Surrogate-model predictions

P on O's site next to a vacancy of Hf in monoclinic HfO2 [P21/c] was studied in ML-HSE06, where its binding energy (positive if they attract) (between neutral defects) equals 7.14 eV. The complex formed by W substituting for Al and Hf substituting for Al in theta-Al$_2$O$_3$ was studied in ML-HSE06, where its binding energy (positive if they attract) (between neutral defects) equals 0.99 eV.